{"compound": "ScBi2CaO6", "space_group": "#146", "method": "ML-r²SCAN", "elastic stiffness C44 [GPa]": 48.2}
{"compound": "Sn2Ag2Cu5Sc", "space_group": "#8", "method": "ML-r²SCAN", "bulk modulus [GPa]": 104}
{"compound": "Pt4Rh4W", "space_group": "#1", "method": "ML-r²SCAN", "elastic stiffness C44 [GPa]": 148.5}
{"compound": "Ag2MnSe3Ni", "space_group": "#156", "method": "ML-r2SCAN+rVV10", "Fermi-level spin polarization magnitude [%]": 10.8}